Estimates, from a fitted model

Columns: ML-estimated Debye temperature [kelvins]; ML-estimated thermal conductivity [W/(m K)]; ML-estimated indentation hardness [GPa]; ML-estimated shear modulus [GPa]; ML-estimated bulk modulus K [GPa]
LaCoAs: 274 2.6 5.2 38.0 92
LaNi<sub>0.9215</sub>Co<sub>0.0485</sub>P<sub>2</sub>: 384 7.5 6.4 57 104
Sn<sub>5</sub>PB<sub>2</sub>: 257 19 4.50 33.8 73
Li<sub>2</sub>Cs<sub>3</sub>B: 96.4 2.6 0.60 2.98 6.3
V<sub>3</sub>Sb<sub>7</sub>: 239 3.2 3.39 37.0 80
La<sub>0.66</sub>Sr<sub>0.34</sub>Pb<sub>3</sub>: 137 13 0.96 18.1 44.3
dichromium carbide: 662 10 15.3 136 242
GdAuFe<sub>2</sub> (I4/mmm, no. 139): 232 10 4.25 41.2 106